# Approximate values from a learned model for materials that may not exist (not calculations)

orthorhombic cadmium barium oxide (Cd2BaO3) [Cmc2_1] by ML-r2SCAN → isotopically pure average lattice thermal conductivity at 300 K (r2SCAN, BTE) 2.8 W/(m·K)
I41/amd TiO2(101) on Fm-3m Cu(111), fit 2 by ML-r2SCAN+rVV10 (remark: this method failed a lab check) → work of separation 1.0 J/m²